Output of a DFT surrogate for known or invented materials:

Formula	Space group	Case	Method	Remark	Result
BiTe2O5F	C2221	-	ML-r2SCAN meta-GGA	-	vl 3.34 km s⁻¹
Hf3O4	Fmm2	-	ML-r2SCAN+U	-	vm 3.66 km s⁻¹
YBiS3	R-3c	-	ML-r2SCAN+rVV10 shifted to the HSE06 gap	-	limiting efficiency of a 0.5-micrometre-thick solar cell based on the direct absorption spectrum 7.8 %
Pnma NiGe(001) on Pmn21 Te2SO7(110)	-	-	ML-r2SCAN+rVV10 with HSE06 band edges	this method failed a lab check	hole injection barrier 2.59 eV
K2Ni3F8	C2/m	-	ML-r2SCAN+U shifted to the HSE06 gap	-	absorption threshold for vertical transitions at α = 10 μm⁻¹ 7.66 eV
ZnGe(PO4)2	C2/m	-	ML-r2SCAN shifted to the HSE06 gap	-	n(0) 1.72
HgBe3Te4	Amm2	Te on Be's site, in the growth that favours it most	ML-r2SCAN+rVV10 with HSE06 band edges	further charges may be stable	formation energy E_f of the defect with charge +1 for a Fermi level at the top of the valence band 1.61 eV
Hf4SiC3	P6_3/mmc	-	ML-r2SCAN meta-GGA	-	interband ε2 at 3 eV 13.0
K2MnCrTe4	P2/m	-	ML-r2SCAN+rVV10	-	cohesive energy per atom with spin-orbit coupling (SOC) 3.04 eV/atom
Ba2Ag4PdSb3	P-4m2	-	ML-r2SCAN+rVV10	-	elastic stiffness constant C12 38 GPa
Y3Zr3Zn12Sn2Pt6	P-3m1	-	ML-r2SCAN meta-GGA	-	lowest-energy plasmon 14.1 eV
Li2C2N8·2H2O	P-1	-	ML-r2SCAN with spin–orbit coupling	-	magnitude of the valence-band spin splitting 0.00 meV
InTeO3(NO3)	Cmce	-	ML-r2SCAN+rVV10	-	universal elastic anisotropy (AU) 2.9
ScMg2Al2	P4/mbm	-	ML-r2SCAN meta-GGA	-	interband ε2 at 5 eV 5.44
I4/mmm Ba2ZrO4(001) with a P6/mmm SrPd5(10-10) overlayer	-	-	ML-r2SCAN+rVV10	-	interface dipole (ID) 2.55 eV
Mg4Ir5Sb4	I4/m	-	ML-r2SCAN meta-GGA	-	interband ε2 at 5 eV 9.5